A fitted model's guesses for materials that may not exist:

| crystal | symmetry | case | method | surface energy [J/m^2] |
|---|---|---|---|---|
| SrYGaTiO6 | R3 | (2-1-13) surface | ML-r²SCAN | 1.29 |
| LiAl12ZnPd7Au4 | C2/m | (11-2) face | ML-r²SCAN | 1.14 |
| Mg3Sc6NbO5 | Ima2 | (010) face | ML-r²SCAN | 1.06 |
| Yb3MgN | Imma | (110) face | ML-r²SCAN | 0.91 |
| Mn4AlGe | C2/m | (100) surface | ML-r²SCAN | 1.48 |
| NaNi4O8 | C2/m | (100) face | ML-r²SCAN | 0.59 |
| Cr4RuC4 | R3m | (11-20) face | ML-GGA-PBEsol | 3.15 |
| CaZn2Se3 | Cc | (001) face | ML-r²SCAN+D4 | 0.46 |